Properties predicted by machine learning for real and hypothetical materials

Calculations on RbNa₃Be₄Cl₁₂ in R32 with ML-r2SCAN+rVV10 yield a me* (∥ ab) of 0.49 m0.

With ML-r2SCAN+rVV10, we obtain for MgTiCl6 in P-31m a me* (∥ ab) of 9.0 m0.

Calculations on AcYH₂I₄ in P6̄m2 with ML-r2SCAN+rVV10 yield a me* (∥ ab) of 0.89 m0.

With ML-r2SCAN meta-GGA, we obtain for KSr₃NbO₆ in R3̄c a me* (∥ ab) of 2.9 m0.